Estimates from a network trained on simulations:

Crystal	Symmetry	Functional	Remark	Highest-frequency Γ mode without LO–TO splitting [cm⁻¹]
BaCaMgSbP	Cmc2$_1$	ML-r²SCAN+rVV10	without LO-TO splitting	305